ML-r²SCAN predicts that TbDyGa2As2O9 (I-42m) (calculated at 300 K) has a heat-capacity-weighted relative anharmonic linewidth (% of phonon frequency) of 2.56.

ML-r²SCAN gives CsCu3O2 (P-3m1) (calculated at 300 K) a heat-capacity-weighted relative anharmonic linewidth (% of phonon frequency) of 3.82.

ML-r2SCAN+U predicts that Ti3Tl10GaPF24 (P21/c) (calculated at 300 K) has a heat-capacity-weighted relative anharmonic linewidth (% of phonon frequency) of 7.90.

ML-r2SCAN+rVV10 gives PbVO3Cl (Pnma) (calculated at 300 K) a heat-capacity-weighted relative anharmonic linewidth (% of phonon frequency) of 4.30.

ML-r2SCAN+rVV10 gives K2SnTe3 (P-1) (calculated at 300 K) a heat-capacity-weighted relative anharmonic linewidth (% of phonon frequency) of 5.19.

ML-r²SCAN predicts that K2Ge8Se7S7N4 (Cm) (calculated at 300 K) has a heat-capacity-weighted relative anharmonic linewidth (% of phonon frequency) of 4.13.

ML-r2SCAN+rVV10 predicts that Mg2HgSe3 (Cc) (calculated at 300 K) has a heat-capacity-weighted relative anharmonic linewidth (% of phonon frequency) of 3.07.

ML-r²SCAN predicts that Rb2MgGeTe4 (I-42m) (calculated at 300 K) has a heat-capacity-weighted relative anharmonic linewidth (% of phonon frequency) of 2.63.

ML-r²SCAN predicts that ZnGaAsS (Pmm2) (at 300 K) has a heat-capacity-weighted relative anharmonic linewidth (% of phonon frequency) of 0.99.

ML-r²SCAN predicts that BeZnSi2As4 (I-42m) (at 300 K) has a heat-capacity-weighted relative anharmonic linewidth (% of phonon frequency) of 0.34.

ML-r²SCAN gives DyO(NO3) (Aem2) (at 300 K) a heat-capacity-weighted relative anharmonic linewidth (% of phonon frequency) of 5.09.

ML-r2SCAN+rVV10 gives KNaSi2O5 (P21/c) (calculated at 300 K) a heat-capacity-weighted relative anharmonic linewidth (% of phonon frequency) of 2.76.

ML-r²SCAN predicts that Ba2CrN3 (P-1) (calculated at 300 K) has a heat-capacity-weighted relative anharmonic linewidth (% of phonon frequency) of 2.24.

ML-r2SCAN+rVV10 predicts that CsK3Rb4I8 (Ibca) (calculated at 300 K) has a heat-capacity-weighted relative anharmonic linewidth (% of phonon frequency) of 5.20.

ML-r2SCAN+rVV10 gives Ca4P2Se2S5 (P1) (at 300 K) a heat-capacity-weighted relative anharmonic linewidth (% of phonon frequency) of 2.75.

ML-r2SCAN+rVV10 gives Ba2MgIn2Se6 (C2/m) (calculated at 300 K) a heat-capacity-weighted relative anharmonic linewidth (% of phonon frequency) of 4.36.

ML-r²SCAN gives CdSnS2 (I-42d) (calculated at 300 K) a heat-capacity-weighted relative anharmonic linewidth (% of phonon frequency) of 3.56.

ML-r²SCAN gives BaRhWO6 (P312) (calculated at 300 K) a heat-capacity-weighted relative anharmonic linewidth (% of phonon frequency) of 2.48.

ML-r²SCAN predicts that CuGaTeS (P-4) (calculated at 300 K) has a heat-capacity-weighted relative anharmonic linewidth (% of phonon frequency) of 2.04.

ML-r²SCAN gives ZnCd4Cu2Ge2Mo2S13 (Cc) (at 300 K) a heat-capacity-weighted relative anharmonic linewidth (% of phonon frequency) of 2.57.

ML-r²SCAN predicts that ScGaO3 (P63cm) (calculated at 300 K) has a heat-capacity-weighted relative anharmonic linewidth (% of phonon frequency) of 1.87.

ML-r2SCAN+rVV10 gives K2CeBiTe4 (P2/m) (calculated at 300 K) a heat-capacity-weighted relative anharmonic linewidth (% of phonon frequency) of 2.31.

ML-r²SCAN gives AgCu2SbS4 (I-42m) (calculated at 300 K) a heat-capacity-weighted relative anharmonic linewidth (% of phonon frequency) of 4.49.

ML-r2SCAN+U predicts that Ba2AcNpO6 (P21/c) (calculated at 300 K) has a heat-capacity-weighted relative anharmonic linewidth (% of phonon frequency) of 4.75.